Machine-learning estimates, not calculations

MAX-phase Ti2AlN(10-10) on a rhombohedral RbLuS2(0001) substrate by surrogate r²SCAN+rVV10 (remark: this method failed a lab check: work of separation) => work per unit area to separate the interface into two free surfaces 0.2 J/m²
orthorhombic barium zinc oxysulfide (010) on a hexagonal SrAgP(10-12) substrate by surrogate r²SCAN+rVV10 => work per unit area to separate the interface into two free surfaces 0.6 J/m²
hexagonal chromium aluminum carbide (0001) on a cubic zirconia(111) substrate by surrogate r²SCAN+rVV10 (remark: this method failed a lab check: work of separation) => work per unit area to separate the interface into two free surfaces 2 J/m²
P4/mbm Ta3B2(100) on P-6m2 NbN(10-10) by surrogate r²SCAN+rVV10 => work per unit area to separate the interface into two free surfaces 3.7 J/m²